Rough figures, taken from calculations and perturbed at random.

Next is Mgᵢ diffusion in monoclinic ZrO₂ (+2 charge state), where approximate HSE puts the ΔEm for 3D migration at about 2.18 eV.
Our approximate r²SCAN estimate of the Em along [0 1 0] for Ga migration by the vacancy mechanism in TiO2 (I41/amd, anatase, on Ti's site, paired with a vacancy of Ti, charge -5) (remark: The guest and the vacancy have formal charges of one sign, so they may repel, and be kept together only by the definition) is 1.8 eV.
We consider P_i in the a-Ti₀.₃₃(Si,Ge)0.67 layer of a contact to Si₀.₅Ge₀.₅ (site 2, coordination 1 Ti + 3 Ge + 3 Si, sample 4), for which the approximate HSE06 + spin-orbit coupling energy change on segregation from the bulk is about -1.10 eV.
Within approximate r2SCAN+rVV10 with HSE06 band edges, the p-type Schottky barrier for C2/m Pt3Si(10-1) on P21/c La2Si2O7(011) (remark: this method failed a lab check: a barrier's change between two metals on one substrate) comes to 2.56 eV.
Within the approximate HSE approximation, the pairing energy for neutral pair from neutral constituents (isolated defects minus complex) for the Ca–Ge complex (Ca_Ga–Ge_Ga) in β-Ga₂O₃ takes the value about 3.45 eV.
Entry for a MoSeTe/WSSe van der Waals heterostructure: approximate r2SCAN+rVV10 with HSE06 band edges conduction-band edge of MoSeTe above that of WSSe = about 0.2 eV.
At the approximate r2SCAN+rVV10 level, the work of separation per unit area for a cubic AlSb (111)B/hexagonal WS₂ (0001) stack is 0.0 J/m^2.
For the Ga–Ga complex (Ga_Si–Ga_Si) in diamond cubic Si, the approximate HSE pairing energy for neutral pair from neutral constituents (isolated defects minus complex) is 1.2 eV.
With approximate r2SCAN (Ansatz, on VASP's structure, k points: 3), the energy change on segregation from the bulk for the C-doped a-Ti₀.₅₀Si₀.₅₀/Si contact (sample 18, dopant on Si site 12 in the film, coordination 8 Ti + 1 Si) is -0.02 eV.
In the approximate r2SCAN+rVV10 with HSE06 band edges description of rhombohedral RbNdS₂ (0001) on a tetragonal Ba₂ZnN₂ (110) substrate (remark: 4f levels left out), the conduction-band edge of RbNdS₂ above that of Ba₂ZnN₂ is 2.73 eV.
With the approximate r2SCAN (VASP, on a learned potential's structure, coarse mesh) functional, the ΔE_seg per defect for a Σ11(113) grain boundary in rhodium with phosphorus replacing the host atom at the most spacious site works out to about -1.06 eV.
As for the B–vacancy complex (B_Si–Va_N) in orthorhombic Si₂N₂O (Cmc2₁, no. 36) (remark: B_Si–v_N can rearrange into a lower defect; v_N(0) can rearrange into a lower defect; v_N can rearrange into a lower defect), the pairing energy for neutral pair from neutral constituents (isolated defects minus complex) with approximate HSE comes out at 5.3 eV.
Here the pairing energy for C_O⁰ + C_O⁺¹ -> (C_O-C_O)⁺¹ (isolated defects minus complex) for the C–C complex (C_O–C_O) in β-Ga₂O₃ is given by approximate PBE0 as 3.35 eV.
